1. monolayer ZrNCl on Td-WTe2: ML-r2SCAN+rVV10 unrelaxed work of separation W_sep 0.22 J/m²
2. Y₄InN₅ [P2/m]: ML-DFT (r2SCAN) heat of formation -1.52 eV per atom